Machine-learning estimates, not calculations

Task: estimate the estimated r2SCAN+rVV10 result for cubic LaNi₂ (111)/trigonal Ti₃O (0001).
Answer: ideal work of separation 3.03 J/m2